# Learned estimates of DFT results for possibly hypothetical materials (not first-principles results)

compound  theory  remark  valence band offset E_v(first layer) − E_v(second layer) [eV]
interface of In0.0625Al0.1875Ga0.75As with In0.125Ga0.875As0.6875Sb0.3125, coherently strained to (001)-oriented InP  ML-HSE06 + SOC  this method failed a lab check  -0.26